Hf$_3$V in contact with amorphous hafnium silicate by ML-r²SCAN (remark: a learned potential made the glass) -> work of separation with slabs frozen at the interface geometry 3.19 J m⁻²
Hg0.625Zn0.375Te/MgSe0.25Te0.75 on CdTe(001) by ML-HSE06 with spin–orbit coupling (remark: this method failed a lab check) -> conduction band offset (second layer relative to the first layer) 1.40 eV